Estimates for ideal, clean interfaces

Crystal	Method	Work of separation W_sep [J m-2]
P-3m1 SiTe2(0001) on Cmcm ZrSi(001)	surrogate r²SCAN+rVV10	1.61
orthorhombic Nb2C(100) on orthorhombic BiTi8O7(010)	surrogate r²SCAN+rVV10	2.94